ML-DFT-r2SCAN predicts that PtAl2 on Ge(001) has an interfacial energy per unit area (γ_int) of 0.97 J m⁻².
ML-r2SCAN+rVV10 gives a film of cubic Li2S(111) on rhombohedral ZnSnF6(01-12) (remark: this method failed a lab check) a work of separation (WoS) of 0.30 J m⁻².